Estimated by a model fitted to DFT

[estimated r2SCAN] GeO2, 0 state of Pt interstitial, rutile: long-range migration barrier = 0.79 eV
[surrogate r2SCAN] HfO2, +2 state of the interstitial Fe atom, monoclinic: rate-limiting migration barrier = 3.24 eV
[ML-predicted HSE06] bixbyite Sc2O3, interstitial vanadium diffusion, q = +5: migration barrier = 1.85 eV
[ML-predicted HSE06] SiC (P63mc), Co migration by the interstitial mechanism, 4H, charge +1: activation energy for migration = 2.26 eV